Within ML-r²SCAN+rVV10, Sc6SbTe7 in Pmm2 is found to have an interband ε2 (5 eV) of 8.00.

Within ML-r2SCAN, Sr2AuAl7 in P-4m2, No. 115 is found to have a reflectance (650 nm) of 58.4 %.

Ca2B6P2Ir9Rh3 in P-6m2 was studied in ML-r2SCAN, where its resistivity times mean free path along best axis equals 17.8 ×10⁻¹⁶ Ω m².

Ir2Ga3 in C2/c, No. 15 was studied in ML-r2SCAN, where its rms Fermi velocity equals 4.17 ×10⁵ m/s.

Within ML-r²SCAN+rVV10 shifted to the HSE06 gap, Rb2Li2US4 in C2/m, No. 12 is found to have an onset of direct absorption at 1 per μm of 2.88 eV.

Within ML-r²SCAN+rVV10, Y4SbTe3 in P312, No. 149 is found to have an interband ε2 (3 eV) of 6.04.

Within ML-r2SCAN, Y3Hf2TiN6 in P21/c, No. 14 is found to have a universal anisotropy index of 0.0273.

Within ML-r²SCAN+rVV10, Mg2SnTe4 in P21/c, No. 14 is found to have a hole density of states mass of 1.54 m_e.